Surrogate-model predictions for possibly hypothetical materials (not first-principles results)

Compound	Symmetry	System	Theory	Frequency ω at which the normalized cumulative κL reaches 90% [cm^-1]
Cu2 F8 Sr1	C2	calculated at 300 K	ML-r2SCAN	182
Ca1 Cd1 Ge2 O6	C2/c	calculated at 300 K	ML-r2SCAN	200
Ag2 Ge1 O6 Se1	R3	calculated at 300 K	ML-r2SCAN	323
O4 Sn3	Pbam	calculated at 300 K	ML-r2SCAN	182